Within ML-HSE, the (10-14) surface of Sr3CaMnO6 in R-3c (from the bulk band edges) is found to have an E_vac − E_VBM of 5.02 eV.
Within ML-r²SCAN, CoSiTa in Pnma is found to have a ΔH_f of -0.70 eV atom⁻¹.
A Mg-on-Cu antisite in CuMgO2 in Pna21 (growth conditions most conducive to defect formation) was studied in ML-r²SCAN with HSE06 band edges (remark: further charges may be stable), where its defect formation energy at mid-gap equals 0.91 eV.
a (0001)-oriented IrYZn surface in R-3m was studied in ML-RPBE, where its DFT-RPBE adsorption energy E_ads of O equals -1.28 eV.
Within ML-r²SCAN+rVV10, PtSe6Ti2 in C2/m is found to have a plasma frequency of 0.97 eV.
a (001)-oriented GeIr2Po6Y7 surface in I4/mcm was studied in an ML model of the study of adsorption in HSE06 (starting from r²SCAN+rVV10's structures), where its hybrid-DFT (HSE06) adsorption energy for *Cl equals -1.58 eV.
Within an ML model of a learned potential, Te41Se23Sb17Ge10As9 glass is found to have a ρ of 5.24 g/cm³.
Within ML-r²SCAN, Ca4ZrNb2O10 in Cmc21 is found to have an ε_inf of 5.25.